1. BaZrO3/CaxPb1−xSnO3 (x = 0.5) heterojunction grown on Ba0.5Sr0.5Zr0.25Hf0.75O3(001): an ML model of a dielectric-dependent hybrid + SOC (remark: this method failed a lab check) valence-band edge of BaZrO3 above that of Ca0.5Pb0.5SnO3 -0.86 eV
2. β-Al0.75In0.5Ga0.75O3/β-Ga2O3 on β-Al0.5Ga1.5O3(010): an ML model of a dielectric-dependent hybrid + SOC (remark: this method failed a lab check) valence-band edge of β-Al0.75In0.5Ga0.75O3 above that of β-Ga2O3 0.10 eV
3. SrSnO3/KTaxNb1−xO3 (x = 0.25) heterojunction grown on KTa0.25Sb0.75O3(001): an ML model of a dielectric-dependent hybrid + SOC (remark: this method failed a lab check) valence-band edge of SrSnO3 above that of KTa0.25Nb0.75O3 -0.59 eV
4. LaAlxSc1−xO3 (x = 0.75)/LaAlxY1−xO3 (x = 0.5) heterojunction grown on Ba0.5Sr0.5Sn0.25Ge0.75O3(001): an ML model of a dielectric-dependent hybrid + SOC (remark: this method failed a lab check) valence-band edge of LaAl0.75Sc0.25O3 above that of LaAl0.5Y0.5O3 0.08 eV
5. β-(InxLu1−x)2O3 (x = 0.25)/β-(AlxGa1−x)2O3 (x = 0.375) heterojunction grown on β-Al2O3(−201): an ML model of a dielectric-dependent hybrid + SOC (remark: this method failed a lab check) valence-band edge of β-In0.5Lu1.5O3 above that of β-Al0.75Ga1.25O3 1.10 eV
6. β-(InxGa1−x)2O3 (x = 0.125)/β-Al1.25In0.5Ga0.25O3 heterojunction grown on β-Al0.75Ga1.25O3(−201): an ML model of a dielectric-dependent hybrid + SOC (remark: this method failed a lab check) valence-band edge of β-In0.25Ga1.75O3 above that of β-Al1.25In0.5Ga0.25O3 0.04 eV
7. YGaxSc1−xO3 (x = 0.75)/LaAlxGa1−xO3 (x = 0.75) heterojunction grown on YGa0.75Sc0.25O3(001): an ML model of a dielectric-dependent hybrid + SOC (remark: this method failed a lab check) valence-band edge of YGa0.75Sc0.25O3 above that of LaAl0.75Ga0.25O3 -0.16 eV
8. KxAg1−xNbO3 (x = 0.5)/CaZrxSn1−xO3 (x = 0.25) heterojunction grown on LaGa0.5Sc0.5O3(001): an ML model of a dielectric-dependent hybrid + SOC (remark: this method failed a lab check) valence-band edge of K0.5Ag0.5NbO3 above that of CaZr0.25Sn0.75O3 1.09 eV